Surrogate-model predictions

P-3m1 ZrTe2(0001) on P213 PtAl(111); ML-predicted r2SCAN+rVV10; work of separation (WoS): 1.32 J/m^2
face-centered cubic Pt (110) on top of H-phase Ti₂AlN (0001); ML-predicted r2SCAN+rVV10; work of separation (WoS): 6.05 J/m^2
α-Co₂Si (100) on top of pyrochlore Bi₂Ir₂O₇ (100); ML-predicted r2SCAN+rVV10; work of separation (WoS): 2.71 J/m^2
TaN (10-11) [P-6m2] on top of cubic Si (100); ML-predicted r2SCAN+rVV10 (remark: this method failed a lab check: work of separation); work of separation (WoS): 3.21 J/m^2
tetragonal TaP (101) on top of orthorhombic NiSi (111); ML-predicted r2SCAN+rVV10; work of separation (WoS): 3.84 J/m^2
tetragonal ZrSiS (001) on top of orthorhombic HfSi₂ (001); ML-predicted r2SCAN+rVV10; work of separation (WoS): 1.19 J/m^2
cubic ThN (100) on top of rutile-type RuO₂ (110); ML-predicted r2SCAN+rVV10; work of separation (WoS): 4.65 J/m^2
bct In (001) on top of tetragonal TiAl₃ (001); ML-predicted r2SCAN+rVV10; work of separation (WoS): 2.23 J/m^2
trigonal MgI₂ (0001) on top of InSe (0001) [P-6m2]; ML-predicted r2SCAN+rVV10; work of separation (WoS): 0.23 J/m^2
marcasite-type NiSb₂ (010) on top of orthorhombic Ru₂Si (010); ML-predicted r2SCAN+rVV10; work of separation (WoS): 2.21 J/m^2
film of K (110) on Y₂SiO₅ (001); ML-predicted r2SCAN+rVV10 (remark: this method failed a lab check: a work of adhesion's change between two substrates); interfacial cleavage energy: 0.65 J/m^2
cubic ZnSe (110) on top of half-Heusler YPtSb (110); ML-predicted r2SCAN+rVV10; work of separation (WoS): 0.87 J/m^2